Estimated by a model fitted to DFT

Pnnm NiSb2(010) on P63/mmc Nb2GaC(0001); ML-r2SCAN+rVV10; work of separation 2.83 J m-2
Sb(0001) on Mo2N(001) (anti-anatase structure); ML-r2SCAN+rVV10 (remark: this method has passed no lab check, and failed one on pairs that react); work of separation 1.46 J m-2
RuAl2(111) on a Nb2O5(100) substrate; ML-r2SCAN+rVV10; work of separation 1.99 J m-2
Fm-3m Au(111) on P4/mbm KAlF4(102); ML-r2SCAN+rVV10 (remark: this method failed a lab check: work of separation); work of separation 0.27 J m-2
cubic GeTe(100) on a GaO2H(100) substrate; ML-r2SCAN+rVV10; work of separation 0.27 J m-2
Nb3B4(001) on a SnO2(101) substrate; ML-r2SCAN+rVV10 (remark: this method failed a lab check: work of separation); work of separation 3.96 J m-2
ScPt(110) on an Y2SiO5(20-1) substrate; ML-r2SCAN+rVV10 (remark: this method failed a lab check: work of separation); work of separation 1.48 J m-2
Pm-3n Mo3Si(111) on P6/mmm YSi2(11-20); ML-r2SCAN+rVV10; work of separation 3.7 J m-2
FePt(001) on a Nb4N5(001) substrate; ML-r2SCAN+rVV10; work of separation 2.86 J m-2
ScRh3(110) on a ZnSiAs2(100) substrate; ML-r2SCAN+rVV10 (remark: this method failed a lab check: work of separation); work of separation 2.87 J m-2
C2/m Sr2Ru3O10(10-1) on Pm-3m VRh3(100); ML-r2SCAN+rVV10; work of separation 4.2 J m-2
Ti2N(110) on a KErS2(0001) substrate; ML-r2SCAN+rVV10 (remark: this method failed a lab check: work of separation); work of separation 1.06 J m-2